Output of a DFT surrogate:

[ML-r²SCAN+rVV10 shifted to the HSE06 gap] C₂₈H₃₀MnTa₄O₈ [P1̄, No. 2]: photovoltaic efficiency limit of a 0.5 μm film from direct optical transitions = 2 %